These calculated values have been blurred a little, so none is exact

With approximate HSE06, we obtain for the 1NN complex of a vacancy left by a missing O atom with N on the O sublattice in ferroelectric orthorhombic HfO2 (remark: N_O–v_O(+5) may not be converged; a level of N_O–v_O may be missing) a ε(+5/+3) referenced to the valence band edge of 0.9 eV. Calculations on scandium replacing an aluminum atom beside lithium replacing an aluminum atom in wurtzite AlN with approximate HSE06 yield a ε(-1/-2) above the valence band maximum of 1.76 eV. Calculations on the B_C-B_C complex in 3C-SiC [F-43m] with approximate HSE06 (remark: at or just beyond a band edge in HSE06) yield a location of ε(+4/+1) above the valence band edge of 0.34 eV. Calculations on a N vacancy beside an Al_Ga substitution in wurtzite GaN with approximate HSE06 yield a ε(+3/+1) − E_V of 0.24 eV. With approximate HSE06, we obtain for F on S's site in 2H-MoS2 [P63/mmc] a transition level above valence band (0/-1) of 1.18 eV. With approximate HSE06, we obtain for one Mg atom in place of a host Ga atom and Ca occupying one Ga site on neighbouring sites in β-Ga2O3 (remark: the host may rearrange around Ca_Ga–Mg_Ga(+1)) an energy of the +1/0 transition above the valence band top of 0.49 eV. Calculations on the Bi_Si substitutional defect and the Si vacancy side by side in diamond cubic Si [Fd-3m] with approximate HSE06 yield a E(+1/0) − E_VBM of -0.04 eV. Calculations on Ga in place of one Zn atom paired with a N_O substitution in crystalline InGaZnO4, with Ga and Zn ordered in rows with approximate HSE06 (remark: Ga_Zn–N_O(+4) may not be converged) yield a ε(+4/+1) − E_V of 0.68 eV. With approximate HSE06, we obtain for Si replacing a Hf atom in HfSiO4 [I41/amd] (remark: the host may rearrange around Si_Hf(+2)) a transition level above valence band (+2/+1) of 0.4 eV. Calculations on a nearest-neighbor pair of N replacing an O atom and Al substituting for Y in bixbyite Y2O3 with approximate HSE06 yield a transition level above valence band (+3/+2) of 1.75 eV. Calculations on a nearest-neighbor pair of a F atom at an interstitial site and a Si_Zr substitution in monoclinic ZrO2 [P21/c] with approximate HSE06 (remark: some electrons of Si_Zr–F_i(-3) may be the host's own; Si_Zr–F_i can rearrange into a lower defect) yield a position of the -1/-3 level above the VBM of 5.16 eV. With approximate HSE06, we obtain for a complex of Cu on the Ga site and In on the Ga site in zinc-blende GaAs a transition level for -1/-2 relative to the VBM of 0.85 eV. With approximate HSE06, we obtain for the C_B-Mg_B pair in bulk hexagonal BN a ε(+1/0) above the valence band maximum of 1.07 eV. Calculations on the Mg_Si-Na_i complex in α-quartz SiO2 with approximate HSE06 (remark: the host may rearrange around Mg_Si–Na_i(-3); Mg_Si–Na_i(-3) may not be converged; at or just beyond a band edge in HSE06) yield a -1/-3 level, VBM-referenced of 7.97 eV. Calculations on Mg substituting for Al beside La replacing an Al atom in α-Al2O3 with approximate HSE06 (remark: the host may rearrange around La_Al–Mg_Al(+1)) yield a transition level above valence band (+2/+1) of 0.09 eV. With approximate HSE06, we obtain for F on O's site next to a vacancy of N in Si2N2O [Cmc21] (remark: F_O–v_N(0) can rearrange into a lower defect; F_O–v_N can rearrange into a lower defect) an energy of the 0/-1 transition above the valence band top of 4.41 eV.